The following values are all machine-learning estimates of the named functional's results, rather than calculations or measurements. Some random noise has been added.

For the Sc-on-Si substitution and Re at a site normally held by Ge on neighbouring sites in SiGe, ordered as zinc blende (the real alloy is random) (remark: all defects neutral), ML-predicted HSE06 gives the defect-pair binding energy as about 1.1 eV.
For the pairwise binding energy for Te substituting for O paired with the Pd-on-Sc substitution at nearest-neighbour distance in bixbyite Sc2O3 (remark: all defects neutral), the ML-predicted HSE06 value is 2.8 eV.
Modelling the Ta_i defect in the first coordination shell of a substitutional Bi atom in Si with ML-predicted HSE06, one finds that the binding energy (separated minus paired, all defects neutral) is about 0.3 eV.
For the Si-on-F substitution next to an interstitial Co atom in fluorite CaF2, the pair binding strength (energy by which the neutral pair lies below its separate neutral constituents) expected from ML-predicted HSE06 is 4.0 eV.
With the ML-predicted r2SCAN functional, the dopant segregation energy for the Mo interstitial at the boundary between Ge(001) and a film of CoSi (remark: an idealized interface) works out to about -3.0 eV.
In this work, the binding energy (cost of moving the two defects far apart, all species neutral) for the 1NN complex of W substituting for Si with H at a site normally held by O in zircon, ZrSiO4 at the ML-predicted HSE06 level is -0.3 eV.
The dopant segregation energy (best interface site relative to the semiconductor interior, negative if the interface is preferred) obtained with ML-predicted r2SCAN for one Cr atom in an interstitial position placed at the amorphous Y0.9Hf0.1O1.55-on-SiGe3(001) interface (remark: an idealized interface; a learned potential made the glass) is -1.0 eV.
For an interface between CoSi and Ge(111) containing substitutional Zn (remark: an idealized interface), ML-predicted r2SCAN gives the interface segregation energy as -1.11 eV.
